Surrogate-model predictions

ML-estimated r2SCAN+rVV10 run on rhombohedral Th3N4(0001)/orthorhombic BaAu2P4(011) finished: work of separation (WoS) = 1.27 J/m2
ML-estimated r2SCAN+rVV10 run on tetragonal SnO2(110)/monoclinic Sc2Si2O7(110) finished: work of separation (WoS) = 0.93 J/m2
ML-estimated r2SCAN+rVV10 run on A15 Nb3Au(100)/tetragonal ZrO2(001) (remark: this method failed a lab check: work of separation) finished: work of separation (WoS) = 2.4 J/m2
ML-estimated r2SCAN+rVV10 run on Fm-3m Rb2S(110) on P21/c Ca3WO6(010) finished: work of separation (WoS) = 1.16 J/m2
ML-estimated r2SCAN+rVV10 run on rhombohedral Bi4Se3(0001)/α-Al(111) finished: work of separation (WoS) = 0.65 J/m2
ML-estimated r2SCAN+rVV10 run on orthorhombic RuB2(100)/hexagonal Nb5N6(0001) finished: work of separation (WoS) = 2.6 J/m2
ML-estimated r2SCAN+rVV10 run on CrB-type NbB(010) with a Re(0001) overlayer (remark: this method has passed no lab check, and failed one on pairs that react) finished: interfacial cleavage energy = 4.85 J/m2
ML-estimated r2SCAN+rVV10 run on tetragonal CoPt(100)/hexagonal Hf(0001) finished: work of separation (WoS) = 5.76 J/m2
ML-estimated r2SCAN+rVV10 run on α-W(100)/cubic LaNi2(100) finished: work of separation (WoS) = 4.07 J/m2
ML-estimated r2SCAN+rVV10 run on Cmmm Ta5B6(010) on R-3m RbLuO2(10-14) (remark: this method failed a lab check: work of separation) finished: work of separation (WoS) = 1.35 J/m2
ML-estimated r2SCAN+rVV10 run on hexagonal Tc(10-11)/chalcopyrite AgAlTe2(103) (remark: this method failed a lab check: work of separation) finished: work of separation (WoS) = 2.39 J/m2
ML-estimated r2SCAN+rVV10 run on fcc Cu(111)/rhombohedral KNdS2(10-14) (remark: this method failed a lab check: work of separation) finished: work of separation (WoS) = 0.91 J/m2